Approximate values: calculated results with some random noise added.

For monolayer WSSe stacked on monolayer PbI2, the conduction band offset (WSSe relative to PbI2) at the approximate r2SCAN+rVV10 with HSE06 band edges level of theory is about 0.69 eV.
In the approximate r2SCAN+rVV10 with HSE06 band edges description of monolayer CdBr2 stacked on monolayer LaOI, the conduction band offset (CdBr2 relative to LaOI) is about -0.76 eV.
Here the conduction band offset (BiI3 relative to GeSe) for monolayer BiI3 stacked on monolayer GeSe is given by approximate r2SCAN+rVV10 with HSE06 band edges as about -1.27 eV.
Approximate r2SCAN+rVV10 with HSE06 band edges conduction band offset (WSSe relative to HfS2) for monolayer WSSe stacked on monolayer HfS2: about 1.6 eV.
We consider monolayer BiOI stacked on monolayer GaGeTe, for which the approximate r2SCAN+rVV10 with HSE06 band edges conduction band offset (BiOI relative to GaGeTe) is about -0.75 eV.
This section concerns monolayer GeH stacked on monolayer antimonene, whose conduction band offset (GeH relative to antimonene) in approximate r2SCAN+rVV10 with HSE06 band edges is about 0.12 eV.
Method: approximate r2SCAN+rVV10 with HSE06 band edges; property: conduction band offset (MoO3 relative to ZrNCl); structure: monolayer MoO3 stacked on monolayer ZrNCl (remark: unreliable, as it has next to no gap); value: about -1.80 eV.
For reference, the approximate r2SCAN+rVV10 with HSE06 band edges conduction band offset (WSi2N4 relative to In2Se3-oct) for monolayer WSi2N4 stacked on monolayer In2Se3-oct is 2.29 eV.
Checked the approximate r2SCAN+rVV10 with HSE06 band edges conduction band offset (PbI2 relative to MoTe2) for monolayer PbI2 stacked on monolayer MoTe2 and got -0.87 eV.
For monolayer PtSeS stacked on monolayer WSTe (remark: unreliable, as it has next to no gap), the conduction band offset (PtSeS relative to WSTe) at the approximate r2SCAN+rVV10 with HSE06 band edges level of theory is -0.9 eV.
